Surrogate-model predictions

1. Pmmn Cu3Ge(001) on P-3m1 HfSe2(0001): ML-predicted r²SCAN+rVV10 (remark: this method failed a lab check: work of separation) interface separation energy 0.63 J m⁻²
2. Ta2Ni(211)/RbLaO2(10-14) interface: ML-predicted r²SCAN+rVV10 (remark: this method failed a lab check: work of separation) interface separation energy 1.4 J m⁻²
3. Pm-3m TiIr3(100) on I4/mcm Mo2B(001): ML-predicted r²SCAN+rVV10 interface separation energy 6.72 J m⁻²
4. ScPd3(110)/Co2B(110) interface: ML-predicted r²SCAN+rVV10 interface separation energy 3.38 J m⁻²
5. ZrB2(0001)/CoAl2O4(111) interface: ML-predicted r²SCAN+rVV10 (remark: this method failed a lab check: work of separation) interface separation energy 2.54 J m⁻²
6. Pbam Y4C5(010) on P63/m Sr3GaN3(0001): ML-predicted r²SCAN+rVV10 (remark: this method failed a lab check: work of separation) interface separation energy 1.92 J m⁻²
7. Th(100)/FeNi3(111) interface: ML-predicted r²SCAN+rVV10 interface separation energy 3.69 J m⁻²
8. Pm-3m YPd3(111) on Cmcm Pd3Te2(021): ML-predicted r²SCAN+rVV10 interface separation energy 2.36 J m⁻²